A fitted model's guesses for possibly hypothetical materials

Calculations on the Cu20Fe2O13 (20-1) surface in C2 with ML-r2SCAN+U yield an ionization energy of 5.30 eV.